# A fitted model's guesses for possibly hypothetical materials

[ML-r2SCAN shifted to the HSE06 gap] Na3La3TiSe3S11 (Cc): long-wavelength refractive index = 2.54
[ML-r2SCAN shifted to the HSE06 gap] Ra2PaO3N (Immm): long-wavelength refractive index = 2.11
[ML-r2SCAN shifted to the HSE06 gap] FrCdGa2PdF11 (No. 74): long-wavelength refractive index = 1.528
[ML-r2SCAN shifted to the HSE06 gap+SOC] Rb4PbGe2S6 (C2): long-wavelength refractive index = 2.17
[ML-r2SCAN+rVV10 shifted to the HSE06 gap] C8H11N3O6S (No. 2): long-wavelength refractive index = 1.72
[ML-r2SCAN shifted to the HSE06 gap] Ba6Ga2N6HI (No. 6): long-wavelength refractive index = 2.35
[ML-r2SCAN+U shifted to the HSE06 gap] MnPaNbO6 (No. 10): long-wavelength refractive index = 2.19
[ML-r2SCAN+rVV10 shifted to the HSE06 gap] C10H10N4OS (No. 2): long-wavelength refractive index = 1.87
[ML-r2SCAN+rVV10 shifted to the HSE06 gap] C6H12N2O2 (No. 14): long-wavelength refractive index = 1.63
[ML-r2SCAN+U shifted to the HSE06 gap] Mg3Zn2O8 (No. 5): long-wavelength refractive index = 1.73
[ML-r2SCAN shifted to the HSE06 gap] Li3La2PuS6 (C2/m): long-wavelength refractive index = 2.22
[ML-r2SCAN shifted to the HSE06 gap] RbTa3O6(SeO3)2 (P-3m1): long-wavelength refractive index = 1.96
[ML-r2SCAN shifted to the HSE06 gap] Ba3SrRu2O9 (C2/c): long-wavelength refractive index = 2.19
[ML-r2SCAN shifted to the HSE06 gap] Rb2AcYNb4O14 (C2/m): long-wavelength refractive index = 2.05
[ML-r2SCAN+rVV10 shifted to the HSE06 gap] SbV5O15 (No. 11): long-wavelength refractive index = 2.32
[ML-r2SCAN+rVV10 shifted to the HSE06 gap] P10H10Br8Sb2Sn (P-1): long-wavelength refractive index = 2.28